Approximate values from a learned model

* Sr3Lu2O6 (strontium lutetium oxide) (C2/m, #12), O(i) center: ML-r2SCAN with HSE06 band edges (remark: further charges may be stable) (+1/0) level relative to the valence band maximum 0.51 eV
* amorphous In79Mg21 oxide: ML-r2SCAN+rVV10 (remark: a learned potential made the glass) modulus of elasticity in tension 112 GPa
* NbO2Cl (Pnma): ML-hybrid DFT (HSE06) estimated bandgap 3.64 eV
* Bi2 F2 O1 S1 (P2_1/c, #14): ML-DFT (r2SCAN) effective mass (holes) 1.50 m₀
* intermetallic Mo6AgPd5 (Cmmm, #65): ML-DFT (r2SCAN) K_0 227 GPa
* ZrCaAs2 (R-3m): ML-DFT (r2SCAN) bulk resistivity at room temperature 33.4 μΩ cm
* Sn2RuTe2 (tin ruthenium telluride) (P2_1, #4): ML-hybrid DFT (HSE06) estimated bandgap 0.80 eV
* GaAs0.5625P0.4375/Al0.5Ga0.5As on GaP(001): ML-HSE06 with spin–orbit coupling (remark: this method failed a lab check) electron barrier from the first layer into the second layer -0.26 eV